Machine-learning estimates for possibly hypothetical materials (not first-principles results)

A (100) slab of PdIrSi [F-43m, no. 216] was studied in ML-r2SCAN, where its work function equals 4.82 eV.
A (101) slab of Pd4CoSc5 [P4/mmm, no. 123] was studied in ML-r2SCAN, where its work function equals 3.41 eV.
Within ML-r2SCAN, a (101) slab of AlMo3 [P4_2/n, no. 86] is found to have a work function of 4.30 eV.
A (011) slab of Ga2Fe9Si [Immm, no. 71] was studied in ML-r2SCAN, where its work function equals 4.31 eV.